cubic PdCuH3 in Pm-3m / ML-PBEsol + SOC / resistivity at 300 K 8.4 μΩ cm
rhombohedral MoOsN4H2 in R-3m / ML-PBEsol + SOC / resistivity at 300 K 36.4 μΩ cm
tetragonal BaFe4Tc2Sb2Pd2 in I-4m2 / ML-r²SCAN / resistivity at 300 K 89 μΩ cm
TiCuTc2 in Fm-3m / ML-PBEsol / resistivity at 300 K 23.0 μΩ cm
tetragonal Sn5Zn2Ca5 in P4/mnc / ML-r²SCAN / resistivity at 300 K 56 μΩ cm
tetragonal In2Ca4N in I41/amd / ML-r²SCAN / resistivity at 300 K 38.6 μΩ cm
cubic Mg2Lu in Fd-3m / ML-r²SCAN / resistivity at 300 K 19.7 μΩ cm
rhombohedral Ti4Zr2HfN in R-3m / ML-r²SCAN / resistivity at 300 K 102 μΩ cm